ML-r2SCAN+rVV10 with HSE06 band edges predicts that a film of Cu₃Au (111) on CaF₂ (111) has an electron injection barrier of 4.10 eV.
ML-r2SCAN+rVV10 with HSE06 band edges gives CuAu(101) on BeAl2O4(101) (olivine structure) an electron injection barrier of 4.99 eV.
ML-r2SCAN+rVV10 with HSE06 band edges gives Li(110) on TiO2(001) (anatase structure) an electron injection barrier of -0.07 eV.
ML-r2SCAN+rVV10 with HSE06 band edges predicts that Ir(001) on ZnF2(100) (rutile structure) has an electron injection barrier of 2.39 eV.